# Predictions of a model fitted to DFT (not calculations)

Formula	Space group	Case	Theory	Remark	Defect formation energy with EF halfway between the VBM and CBM [eV]
calcium indium sulfide (CaIn2S4)	Cccm, orthorhombic	Mg_In, Δμ at the growth limit of lowest defect ΔHf	ML-r2SCAN with HSE06 band edges	further charges may be stable	0.46